Compound	Theory	Remark	Shift in threshold voltage [V]
amorphous SiO2/HfO2 with a dipole layer of Th oxide (3.6×10¹⁴ cations/cm²)	ML-r2SCAN meta-GGA	a learned potential made the glass; this method failed a lab check; the HfO2 is largely crystalline	-0.413
a-SiO2/(P,Sr)Ox/a-HfO2 (P:Sr = 50:50 in the interlayer)	ML-r2SCAN meta-GGA	a learned potential made the glass; this method failed a lab check; the HfO2 is largely crystalline	-0.692
a-SiO2/(La,Ba)Ox/a-HfO2 (La:Ba = 75:25 in the interlayer)	ML-r2SCAN meta-GGA	a learned potential made the glass; this method failed a lab check; the HfO2 is largely crystalline	-0.889
amorphous SiO2/HfO2 with an oxide layer of 50% La and 50% Sr	ML-r2SCAN meta-GGA	a learned potential made the glass; this method failed a lab check; the HfO2 is largely crystalline	-0.957
a-SiO2/(Sc,Ba)Ox/a-HfO2 (Sc:Ba = 75:25 in the interlayer)	ML-r2SCAN meta-GGA	a learned potential made the glass; this method failed a lab check; the HfO2 is largely crystalline	-0.560
a-SiO2/(U,W)Ox/a-HfO2 (U:W = 75:25 in the interlayer)	ML-r2SCAN meta-GGA	a learned potential made the glass; this method failed a lab check; the HfO2 is largely crystalline	-0.257
amorphous SiO2/HfO2 with a dipole layer of Ag oxide	ML-r2SCAN meta-GGA	a learned potential made the glass; this method failed a lab check; the HfO2 is largely crystalline	-0.945
a-SiO2/(B,Dy)Ox/a-HfO2 (B:Dy = 50:50 in the interlayer)	ML-r2SCAN meta-GGA	a learned potential made the glass; this method failed a lab check; the HfO2 is largely crystalline	-0.260